a-La₀.₇Al₀.₃O₁.₅/InGaAs₂ interface
functional: ML-r²SCAN with hybrid band edges
remark: a learned potential made the glass; this method failed a lab check
conduction band offset of the insulator with respect to the semiconductor: 2.94 eV

P6₃/mmc Co (10-11) on top of Pm-3m SrZrO₃ (110)
functional: ML-r²SCAN+rVV10 with HSE06 band edges
remark: this method failed a lab check
φBn: 1.19 eV

I4/mcm Zr₂Si (001) on top of P6₃/mmc Nb₂AlC (0001)
functional: ML-r²SCAN+rVV10
remark: this method failed a lab check
work of separation: 4.64 J m-2

Sc₂BeBSe(21-32) surface (P-6m2)
functional: ML-r²SCAN
specific surface energy: 1.30 J m-2

Ga₃SbP₂ (Cc), Se on the P site (SeP), at the allowed chemical potentials that minimize its formation energy
functional: ML-r²SCAN+rVV10 with HSE06 band edges
remark: further charges may be stable
midgap formation energy: 0.60 eV

BPO4 (I-4), (103) surface, from the bulk band edges
functional: ML-r²SCAN
valence band maximum below the vacuum level: 10.61 eV

LiMn₂NbS₆ (P-3m1)
functional: ML-r²SCAN+rVV10
estimated energy band gap: 0.00 eV

C₂₂H₁₄O (P-1)
functional: ML-r²SCAN
effective hole mass: 7.6 m0

Pt₂Sn₃/diamond (111) interface
functional: ML-r²SCAN with HSE06 band edges
remark: this method failed a lab check
φBn: 4.17 eV

Pt₄Si₃Sb₂Te₃ (P-1)
functional: ML-r²SCAN+rVV10
bulk modulus B: 127 GPa

In0.125Al0.6875Ga0.1875N/Al0.3125Ga0.6875N on ZnO(0001)
functional: ML-HSE06 + spin-orbit coupling
remark: this method failed a lab check
valence band offset of the first layer with respect to the second layer: -0.16 eV

amorphous Al86Mg10Hf4 oxide
functional: ML-r²SCAN+rVV10
remark: a learned potential made the glass
density: 3.50 g/cm^3